ML-r2SCAN gives the rhombohedral Ta₇TeS₁₃(112̄0) surface (R3) an electron work function of 5.36 eV.

an ML model of the study of a defect (r2SCAN+rVV10, against HSE06's band edges) predicts that Si on As's site in As8S9 (P2/c) (remark: further charges may be stable) has a defect formation enthalpy at mid-gap EF under the growth conditions most favourable to the defect of 1.83 eV.

ML-PBEsol + SOC predicts that cubic GaCu₄Sn (F4̄3m) has a room-temperature resistivity of 10.4 μΩ·cm.

ML-r2SCAN+D4 gives orthorhombic Ca₃AgO₄ (Cmmm) a static dielectric constant κ of 17.4.

ML-r2SCAN+rVV10 predicts that the Mg(101̄1) [P6₃/mmc]/HfS₂(0001) [P3̄m1] interface (remark: this method failed a lab check) has a work per unit area to separate the interface into two free surfaces of 0.74 J m⁻².

ML-r2SCAN+rVV10 gives the (01-11) surface of LiCrV2S4 (P3m1) an E_surf of 0.96 J m⁻².

ML-r2SCAN+rVV10 gives the BaHI(001) [P4/nmm]/AuSn₄(010) [Ccce] interface (remark: this method failed a lab check) a work per unit area to separate the interface into two free surfaces of 0.33 J m⁻².

ML-HSE06 gives the triclinic Zn₃Fe₃N₅(011̄) surface (P1̄) (from the bulk band edges) an ionization energy of 5.14 eV.